At the ML-r²SCAN with HSE06 band edges level, N on S's site in PdS in P42/m (remark: further charges may be stable) shows a (0/-) level relative to the valence band maximum of 0.7 eV.
According to ML-r²SCAN, a CuS₂/c-BN(001) Schottky contact has an interfacial energy of 3.4 J m-2.
At the ML-r²SCAN+rVV10 level, tetragonal PbTiO₃(100) with an AlTaO₄(010) overlayer (remark: this method failed a lab check) shows an interface separation energy of 2.1 J m-2.
According to ML-r²SCAN+rVV10, Hf₃Al₃C₅(0001) with a PtIn₂(111) overlayer (remark: this method failed a lab check) has an interface separation energy of 2.2 J m-2.
At the ML-vdW-DF-cx level, the (0001) surface of PtSe in R-3m shows a surface energy σ of 0.3 J m-2.
At the ML-r²SCAN+rVV10 level, Pb₈H₁₄O₄ in R3̄ shows an average electron effective mass of 0.6 m_0.
According to ML-r²SCAN+rVV10, LaGa₃O₆ in Pna2₁ has an effective mass of holes of 10 m_0.
According to ML-r²SCAN+rVV10, Bi₃MnS₆ in R3 has a bulk modulus K of 59 GPa.
At the ML-r²SCAN level, a-Ge₀.₉₁Ta₀.₀₉O₂.₀₄₅ (remark: a learned potential made the glass) shows a formation energy per atom of -2.2 eV/atom.
According to ML-r²SCAN, SrAlSi in P-6m2 has an average linear thermal expansion coefficient at room temperature of 14 ×10⁻⁶ K⁻¹.
At the ML-r²SCAN on a learned potential's paths level, oxygen vacancy hopping in Ta₅O₆ in P6₃/mcm (path: the easiest) shows a migration barrier of 2.7 eV.
According to ML-r²SCAN, Zn at infinite dilution in hafnium metal in P6₃/mmc has a solution energy referenced to the solute's elemental chemical potential of 0.0 eV.
According to an ML model of a dielectric-dependent hybrid + SOC, β-Al1.5In0.5O3/β-AlGaO3 on β-Al0.25Ga1.75O3(010) (remark: this method failed a lab check) has a conduction band step from β-Al₁.₅In₀.₅O₃ to β-AlGaO₃ of 0.3 eV.
At the ML-r²SCAN+rVV10 with HSE06 band edges level, a Pd₃S(001)/CdCN₂(011̄2) stack (remark: this method failed a lab check) shows an n-SBH of 2.3 eV.
According to ML-r²SCAN0, K₃LaP₂F₁₂ in Fm3̄m (remark: without LO-TO splitting) has a highest phonon wavenumber at q = 0 (without LO–TO splitting) of 712 cm⁻¹.
At the ML-r²SCAN level, a (101̄0) slab of CaAlSi₄N₇ in P6₃mc shows a surface energy σ of 2.3 J m-2.
According to ML-r²SCAN, Sr₄Y₄O₁₁(O₂) in Pm has an estimated E_g of 3.8 eV.
According to ML-r²SCAN, AlZn₂VO₆ in Pnma (remark: without LO-TO splitting) has a highest phonon wavenumber at q = 0 (without LO–TO splitting) of 923 cm⁻¹.
According to ML-r²SCAN, MgIn₄Sn in P6̄m2 has a G of 7 GPa.
At the ML-r²SCAN with HSE06's shift level, a-Ti₀.₆₈P₀.₂₄Mg₀.₀₈O₂.₀₄ (remark: a learned potential made the glass; this method failed a lab check) shows an estimated band gap energy by the Tauc method of 4.2 eV.
According to ML-r²SCAN+rVV10, monolayer WSSe (Se side down) contacted by Mg(101̄0) has a W_ad (unrelaxed) of 0.4 J m-2.
According to ML-r²SCAN+rVV10, a (010) slab of Cd₂AuAsN₄ in Pmn2₁ has an ionization energy of 5.0 eV.
According to ML-r²SCAN+rVV10, Cmc21 SrBi2Ta2O9(100) on Pa-3 RuTe2(100) (remark: this method failed a lab check) has an interface separation energy of 0.9 J m-2.
According to ML-r²SCAN, AcReH₉ in P6₃/mmc has a G of 24 GPa.